ML estimates for materials that may not exist (not first-principles results)

Formula  Space group  System  Theory  Result
tetragonal Cs4InCl5  I4  -  ML-r2SCAN+rVV10  hole mass 2.0 m_e
cubic Li2TbYTe4  P-43n  -  ML-r2SCAN+rVV10  hole mass 0.5 m_e
double perovskite Ca2GaNbO6  -  -  ML-r2SCAN, averaged at 300 K, over all directions  mean hole mass 4 mₑ
Zn2GaCr3Se8  R-3m  -  ML-DFT-r2SCAN  hole mass 1.2 m_e
monoclinic Na3Sc2RhO6  C2/m  -  ML-DFT-r2SCAN  hole mass 6 m_e
hexagonal Ba6La2Sn4O17  P63/mmc  -  ML-DFT-r2SCAN  hole mass 3 m_e
monoclinic SrLaRhTiO6  P21  carriers: holes  ML-HSE06 with spin-orbit coupling where it matters, averaged at 300 K, over all directions  mean hole mass in HSE06 3.2 mₑ
orthorhombic LiSr4CuO4(CO3)2  Amm2  -  ML-r2SCAN+rVV10  hole mass 2.0 m_e
trigonal PtSeO  P3m1  -  ML-r2SCAN+rVV10  hole mass 0.9 m_e
triclinic Ir2H3KN3O4Re  P-1  -  ML-r2SCAN+rVV10  hole mass 2.0 m_e
tetragonal Ga2SSe2  I41md  -  ML-r2SCAN+rVV10  hole mass 1.1 m_e
monoclinic Na2LiTiF6  P21/c  -  ML-r2SCAN+U  hole mass 26 m_e